Estimates, from a fitted model

For each compound: ML-estimated band gap [eV]; ML-estimated formation energy [eV/atom]; ML-estimated volume per atom [Å³]; ML-estimated total thermal conductivity [W/(m K)]
K0.2Rb0.8Cl 8.06 -2.2 35.0 1.83
BaAg2Sn0.92Pb0.08S4 1.76 -0.9 24.9 0.54
CsP4Ag11O16 2.66 -1.4 14.53 0.90
SnS0.99I0.01 1.14 -0.53 24.6 1.37
TaCuSe3 (Pnma) 0.79 -0.68 22.1 1.52
Co3La4O15Sn2Yb 2.33 -2.8 12.75 2.32
Rb9Gd4FeSi6O24 3.80 -2.9 16.17 1.71
Sn2Ga2Te5 0.64 -0.37 30.7 0.82
Na2CdGeSe4 2.38 -0.8 25.1 0.79
Bi2MnCs2O5 2.24 -1.6 21.2 1.12
Zn2P0.02Sb0.98N3 1.73 -0.09 12.91 15.6
Y4ZrSe4O4 1.27 -3.0 19.05 2.04
Re6Cd2S11 1.22 -0.55 19.64 4.18
B0.5Al0.5N 6.08 -1.4 8.38 46.7
Mg9Ge3H4O17 5.68 -2.5 9.67 5.2
Sb14O24Se 3.06 -1.4 15.86 1.72
K0.2Na0.8Cl 8.25 -2.2 24.2 3.81
CeLi9Sb4 0.73 -0.79 20.5 1.88
In0.975Mn0.018Mg0.005Ca0.0018Ba0.0002CO3 3.79 -1.6 12.04 4.31
InP0.89Sb0.11 1.09 -0.32 26.3 13.0
TbPO 0.96 -2.6 16.47 3.67
Cu6AsO5Br 1.99 -0.78 13.70 1.30
BaCsPS4 3.96 -1.5 29.4 0.83
RbNdP2Te6 1.21 -0.68 33.8 0.63
ZnCe2S4 2.31 -2.0 23.6 1.56
SmCs0.9Na0.1CdO3 3.60 -2.4 17.59 1.29
CoBaBrO2 2.29 -2.1 19.77 1.85
SrCa2SO6 5.98 -2.9 13.64 1.98
Sm3Nd(SeO)3 2.13 -3.1 20.4 2.14
Zn0.6Be0.4Se 3.61 -0.9 20.2 5.9
In6Br13 3.29 -0.9 34.3 0.98
CuBi1.6Sc0.4O4 (P4/ncc) 1.71 -1.5 13.96 1.77